Machine-learning estimates, not calculations

Ho(101̄1) (P6₃/mmc)/Cr(100) (Im3̄m) interface by surrogate r²SCAN+rVV10 → work of separation (WoS) 2.8 J/m²
LaAlO₃(112̄0) (R3̄c)/MgSc₂S₄(110) (Fd3̄m) interface by surrogate r²SCAN+rVV10 → work of separation (WoS) 1.5 J/m²
Y₅Si₃(101̄0) (P6₃/mcm)/YAg(110) (Pm3̄m) interface by surrogate r²SCAN+rVV10 → work of separation (WoS) 2.4 J/m²
Pt₃Ge(112) (I4/mcm)/Hf₅Al₃N(101̄0) (P6₃/mcm) interface by surrogate r²SCAN+rVV10 → work of separation (WoS) 4.7 J/m²
ThP(100) (Fm3̄m)/BaZrN₂(001) (P4/nmm) interface by surrogate r²SCAN+rVV10 (remark: this method failed a lab check: work of separation) → work of separation (WoS) 1.5 J/m²
YGe(001) (Cmcm)/Re(101̄0) (P6₃/mmc) interface by surrogate r²SCAN+rVV10 → work of separation (WoS) 3 J/m²
Cmcm YSi(111) on I4/mmm Pt2Si(101) by surrogate r²SCAN+rVV10 → work of separation (WoS) 2.9 J/m²
Ni₃C(011̄2) (R3̄c)/LaB₆(111) (Pm3̄m) interface by surrogate r²SCAN+rVV10 → work of separation (WoS) 3.1 J/m²
Be(101̄1) (P6₃/mmc)/AlGaN₂(110) (Pmc2₁) [wurtzite (10-10)] interface by surrogate r²SCAN+rVV10 (remark: this method failed a lab check: work of separation) → work of separation (WoS) 2.1 J/m²
Ti₃InN(111) (Pm3̄m)/RuP₂(001) (Pnnm) interface by surrogate r²SCAN+rVV10 (remark: this method failed a lab check: work of separation) → work of separation (WoS) 4.1 J/m²
Pm-3m FeNi3(111) on P63/mmc Ti(0001) by surrogate r²SCAN+rVV10 → work of separation (WoS) 5.4 J/m²
Ag(111)/AlN(112̄0) interface by surrogate r²SCAN+rVV10 (remark: this method failed its lab check) → interfacial cleavage energy 1.2 J/m²
Pm-3m YPt3(100) on I41/amd BaCu2O2(001) by surrogate r²SCAN+rVV10 (remark: this method failed a lab check: work of separation) → work of separation (WoS) 2.3 J/m²
Mo₃Ge(100) (Pm3̄n)/InSe(0001) (P6₃/mmc) interface by surrogate r²SCAN+rVV10 (remark: this method failed a lab check: work of separation) → work of separation (WoS) 1.6 J/m²
NiMnSb(110) (F4̄3m)/PtGe₂(110) (Pnnm) interface by surrogate r²SCAN+rVV10 → work of separation (WoS) 2 J/m²
InBi(001) (P4/nmm)/Co(0001) (P6₃/mmc) interface by surrogate r²SCAN+rVV10 → work of separation (WoS) 1.2 J/m²
Fe(111) (Im3̄m)/MgPd(111) (Pm3̄m) interface by surrogate r²SCAN+rVV10 → work of separation (WoS) 2.6 J/m²
Na₃Sb(0001) (P6₃/mmc)/InSb(111)A (F4̄3m) interface by surrogate r²SCAN+rVV10 → work of separation (WoS) 0.7 J/m²
TaMoN(001) (P4/nmm)/IrGe₄(101̄0) (P3₁21) interface by surrogate r²SCAN+rVV10 → work of separation (WoS) 1.5 J/m²
Cmcm Ta3N5(110) on Pmc21 AlGaN2(100) [wurtzite (11-20)] by surrogate r²SCAN+rVV10 → work of separation (WoS) 2 J/m²
FeNi(001) (P4/mmm)/NaNO₃(0001) (R3̄c) interface by surrogate r²SCAN+rVV10 (remark: this method failed a lab check: work of separation) → work of separation (WoS) 2.1 J/m²
Rh(111) on C-ended WC(0001) (tungsten carbide structure) by surrogate r²SCAN+rVV10 (remark: this method has passed no lab check, and failed one on pairs that react) → interfacial cleavage energy 5.6 J/m²
Nb₃Sn(111) (Pm3̄n)/Ca₂PI(0001) (R3̄m) interface by surrogate r²SCAN+rVV10 (remark: this method failed a lab check: work of separation) → work of separation (WoS) 0.5 J/m²
Pd(001)/PdSi(111) interface by surrogate r²SCAN+rVV10 (remark: this method has passed no lab check, and failed one on pairs that react) → interfacial cleavage energy 4.1 J/m²